Bi2O3 (space group Pccn), Pb on Bi's site / ML-r2SCAN with HSE06 band edges (remark: further charges may be stable) / (0/−) thermodynamic transition level above the valence band edge 0.83 eV
Mg3BeS4 (space group I-42m), Mg-on-S antisite defect (Mg_S) / ML-DFT-HSE06 (remark: further charges may be stable) / (0/−) thermodynamic transition level above the valence band edge 4.18 eV
Al5C3N (space group P6_3mc), B dopant on a C site (B_C) / ML-r2SCAN with HSE06 band edges (remark: further charges may be stable) / (0/−) thermodynamic transition level above the valence band edge 0.16 eV
BaAl(BO3)F2 (space group P-62c), K on Ba's site / ML-r2SCAN with HSE06 band edges (remark: further charges may be stable) / (0/−) thermodynamic transition level above the valence band edge 1.67 eV
CsNbB2O6 (space group Pmn21), Ti on Nb's site / ML-r2SCAN with HSE06 band edges (remark: further charges may be stable) / (0/−) thermodynamic transition level above the valence band edge 1.49 eV
BaSn2O5 (space group C2/c), K dopant on a Ba site (K_Ba) / ML-DFT-HSE06 (remark: further charges may be stable) / (0/−) thermodynamic transition level above the valence band edge 0.68 eV
BiAlSeO6 (space group P312), C on O's site / ML-DD-RSH-CAM (remark: further charges may be stable) / (0/−) thermodynamic transition level above the valence band edge 2.77 eV
WS2 (space group P6_3/mmc), Mn dopant on a W site (Mn_W) / ML-DFT-HSE06 (remark: further charges may be stable) / (0/−) thermodynamic transition level above the valence band edge 0.64 eV
ordered ZnTe0.5Se0.5 (space group P-4m2), N dopant on a Se site (N_Se) / ML-DFT-HSE06 (remark: further charges may be stable) / (0/−) thermodynamic transition level above the valence band edge 0.04 eV
MoSe2 (space group P6_3/mmc), Nb dopant on a Mo site (Nb_Mo) / ML-r2SCAN+rVV10 with HSE06 band edges (remark: further charges may be stable) / (0/−) thermodynamic transition level above the valence band edge 0.10 eV
Al2O3 (space group R-3c), Mg dopant on an Al site (Mg_Al) / ML-DD-RSH-CAM (remark: further charges may be stable) / (0/−) thermodynamic transition level above the valence band edge 2.11 eV
WSe2 (space group R3m), Se vacancy defect (Vac_Se) / ML-DFT-HSE06 (remark: further charges may be stable) / (0/−) thermodynamic transition level above the valence band edge 1.07 eV
Zn2GeSiAs4 (space group I-4), Li dopant on a Zn site (Li_Zn) / ML-r2SCAN with HSE06 band edges (remark: further charges may be stable) / (0/−) thermodynamic transition level above the valence band edge 0.02 eV
ordered GaTe0.25Se0.75 (space group Cm), Ni dopant on a Ga site (Ni_Ga) / ML-r2SCAN+rVV10 with HSE06 band edges (remark: further charges may be stable) / (0/−) thermodynamic transition level above the valence band edge 0.45 eV
Sr3GaN3 (space group P6_3/m), Li dopant on a Sr site (Li_Sr) / ML-DD-RSH-CAM (remark: further charges may be stable) / (0/−) thermodynamic transition level above the valence band edge 0.86 eV
Cd2Si2AsP3 (space group C2), C dopant on an As site (C_As) / ML-DFT-HSE06 (remark: further charges may be stable) / (0/−) thermodynamic transition level above the valence band edge 0.03 eV
AgInSiSe4 (space group I-4), In vacancy / ML-r2SCAN+rVV10 with HSE06 band edges (remark: further charges may be stable) / (0/−) thermodynamic transition level above the valence band edge 0.68 eV
Ag2CrO4 (space group I-42m), O vacancy defect (Vac_O) / ML-r2SCAN with HSE06 band edges (remark: further charges may be stable) / (0/−) thermodynamic transition level above the valence band edge 1.73 eV
Mg2SiSeS2 (space group Imm2), Mg on Si's site / ML-DFT-HSE06 (remark: further charges may be stable) / (0/−) thermodynamic transition level above the valence band edge 1.13 eV
Ag3BO3 (space group R-3c), Be dopant on a B site (Be_B) / ML-DFT-HSE06 (remark: further charges may be stable) / (0/−) thermodynamic transition level above the valence band edge 0.48 eV
PbS (space group Fm-3m), F dopant on a S site (F_S) / ML-r2SCAN+rVV10 with HSE06 band edges (remark: further charges may be stable) / (0/−) thermodynamic transition level above the valence band edge 0.92 eV
BeSe (space group F-43m), Cl dopant on a Se site (Cl_Se) / ML-DFT-HSE06 (remark: further charges may be stable) / (0/−) thermodynamic transition level above the valence band edge 3.55 eV
AgScP2Se6 (space group P-31c), Te dopant on a Se site (Te_Se) / ML-r2SCAN+rVV10 with HSE06 band edges (remark: further charges may be stable) / (0/−) thermodynamic transition level above the valence band edge 2.06 eV
BaTe3 (space group P-42_1m), N dopant on a Te site (N_Te) / ML-r2SCAN+rVV10 with HSE06 band edges (remark: further charges may be stable) / (0/−) thermodynamic transition level above the valence band edge 0.63 eV